Estimates from a network trained on simulations for possibly hypothetical materials (not calculations)

ML-DFT (r2SCAN) run on Rb2Al2IrF11 (P4/mmm), (001) surface finished: ionization energy = 3.59 eV
ML-r2SCAN+rVV10 run on LiCa6InTe8 (Imm2, No. 44), (010)-oriented surface finished: ionization energy = 5.05 eV
ML-r2SCAN+rVV10 run on SrMg2N2 (P-3m1, No. 164), (01-12)-oriented surface finished: ionization energy = 3.01 eV
ML-DFT (r2SCAN) run on β-Hf2O(PO4)2, (010)-oriented surface finished: ionization energy = 7.92 eV